CaCu2Zn2 [I4/mmm]
functional: ML-r2SCAN
intrinsic resistivity at 300 K: 10 uOhm cm

Mn2AlSn [I-4m2]
functional: ML-PBEsol
intrinsic resistivity at 300 K: 49 uOhm cm

Ta9Ti14In7Fe6Mo [R3m]
functional: ML-r2SCAN
intrinsic resistivity at 300 K: 122 uOhm cm

YGa3 [Pm-3m]
functional: ML-r2SCAN
intrinsic resistivity at 300 K: 15 uOhm cm

Sc5AlTe4 [Immm]
functional: ML-r2SCAN
intrinsic resistivity at 300 K: 39 uOhm cm

Th4GeAs3 [Cmmm]
functional: ML-r2SCAN
intrinsic resistivity at 300 K: 19 uOhm cm

NbAl2Pt4W [P2/m]
functional: ML-PBEsol
intrinsic resistivity at 300 K: 21 uOhm cm

Mn15Ni16Ru [Fm-3m]
functional: ML-r2SCAN
intrinsic resistivity at 300 K: 12 uOhm cm